| compound | symmetry | theory | reflectance (550 nm) [%] |
|---|---|---|---|
| Mg2Ti4SP | P-3m1 | ML-r2SCAN | 48.7 |
| BaMgZn4Hf2 | R-3m | ML-r2SCAN | 55.1 |
| Rh4Ir | I4/m | ML-r2SCAN | 81.4 |
| ordered Mg0.5Zn0.5TiRh2 | R-3m | ML-r2SCAN | 45.7 |
| Rh3AuZr4 | P4/mmm | ML-r2SCAN | 41.9 |
| SrLaB2Pt12 | P-1 | ML-r2SCAN | 57.6 |
| Zr9Ta4Pt | P6_3/mmc | ML-r2SCAN | 59.4 |
| Y4Pt5Al | C2/m | ML-r2SCAN | 48.4 |